Calculated results with some random noise added

1. diamond cubic Si in Fd3̄m, No. 227, Niᵢ–S_Si center: approximate HSE06 complex binding energy (isolated defects minus complex) for (S_Si-Niᵢ)[+] from S_Si[+] + Niᵢ[0] 0.53 eV
2. o-HfO₂ in Pca2₁, No. 29, Oᵢ–F_O center: approximate HSE06 (remark: F_O–O_i(-1) has rearranged away from the named sites; the host may rearrange around F_O–O_i(-3)) (-/3-) defect level above the top of the valence band 5.75 eV